Estimates for ideal, clean interfaces

[ML-predicted r2SCAN+rVV10] P6₃mc MoN(101̄0) grown on Pm3̄m YMg(110): work of separation = 3.39 J/m²
[ML-predicted r2SCAN+rVV10] P4/mmm BaNb₄O₆(001) grown on I4̄2m Cu₂HgSiTe₄(001) (remark: this method failed a lab check: work of separation): work of separation = 0.97 J/m²
[ML-predicted r2SCAN+rVV10] Fm-3m TiC(100) on Cmcm TaB(001): work of separation = 3.75 J/m²
[ML-predicted r2SCAN+rVV10] Im3̄m Cr(100) grown on P6/mmm TaB₂(101̄2): work of separation = 3.7 J/m²
[ML-predicted r2SCAN+rVV10] Pm-3m PdCu3(111) on P-3m1 Pr2O2S(0001) (remark: this method failed a lab check: work of separation): work of separation = 1.17 J/m²
[ML-predicted r2SCAN+rVV10] P6/mmm BaAg₅(0001) grown on Fm3̄m CeO₂(111) (remark: this method failed a lab check: work of separation): work of separation = 1.21 J/m²
[ML-predicted r2SCAN+rVV10] I4/mcm Mo₅Si₃(110) grown on I4̄3d Th₃P₄(110) (remark: this method failed a lab check: work of separation): work of separation = 2.97 J/m²
[ML-predicted r2SCAN+rVV10] Pnma SrV₂O₆(100) grown on P4̄m2 CdZnTe₂(100) [zincblende (110)]: work of separation = 0.22 J/m²
[ML-predicted r2SCAN+rVV10] P4₂/mnm RuO₂(100) grown on P6₃/mmc BaAgP(0001) (remark: this method failed a lab check: work of separation): work of separation = 1.38 J/m²
[ML-predicted r2SCAN+rVV10] R-3m CuRhO2(10-14) on P42/mnm TiO2(100): work of separation = 1.91 J/m²
[ML-predicted r2SCAN+rVV10] P6₃/mmc AuSn(0001) grown on I4̄2m Cu₂ZnGeS₄(001) (remark: this method failed a lab check: work of separation): work of separation = 0.84 J/m²
[ML-predicted r2SCAN+rVV10] Fd3̄m HfW₂(100) grown on Cmcm VB(010): work of separation = 4.98 J/m²
[ML-predicted r2SCAN+rVV10] P4/mmm MnIr(101) grown on P6₃/mmc SrAgP(101̄0) (remark: this method failed a lab check: work of separation): work of separation = 1.83 J/m²
[ML-predicted r2SCAN+rVV10] Fm3̄m Pt(100) grown on P4/nmm BiOCl(001) (remark: this method failed a lab check: work of separation): work of separation = 0.7 J/m²
[ML-predicted r2SCAN+rVV10] Fd-3m NdPt2(110) on R3c BiFeO3(11-20) (remark: this method failed a lab check: work of separation): work of separation = 3.09 J/m²
[ML-predicted r2SCAN+rVV10] Pnnm FeSe₂(001) grown on I4/mmm Ba₃In₂O₆(001): work of separation = 0.6 J/m²